Estimated by a model fitted to DFT

Q: What does surrogate HSE give for Zn at the Al position neighboring Na at the Al position in wurtzite AlN?
A: The pair binding energy for Na_{Al}[1-] + Zn_{Al}[1-] -> (Na_{Al}-Zn_{Al})[2-] (> 0 is attractive) is -0.13 eV.